Estimates, from a fitted model

Columns: ML-estimated refractive index; ML-estimated Young's modulus [GPa]; ML-estimated highest optical mode frequency [cm⁻¹]; ML-estimated heat of formation [eV/atom]
Ba₀.₈₇₂Sr₀.₁₄₇Ca₀.₇₈₆₄Co₀.₁₉₆₆C₂O₆ 1.7 79 1535 -2.43
MgZnSiO₄ 1.7 143 965 -2.83
Rb₀.₆K₀.₄Cl 1.5 21.2 152 -2.25
Sr2SeO4F2 1.6 72 915 -2.65
P2₁/m SrWO₃ 1.2 213 705 -2.61
BaN₂O₇H₂ 1.6 27.8 2338 -1.10
Mg2.9Mn0.1SiO4F2 1.5 174 953 -3.40
TlTaB₂O₆ 1.9 77 1411 -2.54
K₂Ca₂Se₃O₁₂ 1.6 50 944 -1.80
BaCuGe2O6 1.8 86 907 -2.05
KInGe₃O₈ 1.7 89 949 -2.00
P6₃mc GaN₀.₉₉As₀.₀₁ 2.3 281 702 -0.73
GeRu₃Br₁₆ 2.5 15.4 336 -0.48
I4/mmm NaEuLuH₂O₂ 2.3 93 1043 -2.04
Sr₀.₇Pb₀.₃TiO₃ 2.4 216 765 -3.17
NaSmTe₂ 2.8 44.6 153 -1.51
BaH₄SO₆ 1.6 32.9 2941 -1.75
Tl₂Sn₂S₃O₁₂ 1.8 38.2 1108 -1.52
Zn0.92Mn0.08O 2.0 115 579 -1.81
TlIO₂ 2.2 33.3 603 -0.58
Pnma Br₃N 2.2 12.6 801 0.19
Rb₂Cd₂Se₃O₁₂ 1.7 45.8 935 -1.27
Mg₃H₂N₂Cl₂ 1.8 59 2572 -1.21
Cs₈Tl₅Cl₂₃ 1.7 14.6 304 -1.56
Ti₀.₆Zr₀.₄S₂ 3.9 64 363 -1.55
C2/m Pb2SeO5 2.0 42.0 855 -1.12
KCoCl₃ 1.7 25.8 308 -1.56
Cd₂TeSe 2.6 41.1 177 -0.60
MnH₁₂SO₁₀ 1.5 31.4 3414 -1.23
H₂Se 1.8 11.1 3077 -0.06
MgGe(SiO₃)₂ 1.8 149 1059 -2.79
VAg₃S₄ 2.6 26.8 455 -0.42